Surrogate-model predictions

We ran ML-r²SCAN+rVV10 on YAg (111) [Pm-3m] on a SrMg₂As₂ (0001) [P-3m1] substrate (remark: this method failed a lab check: work of separation) and found that its work of interfacial separation is 1.4 J/m².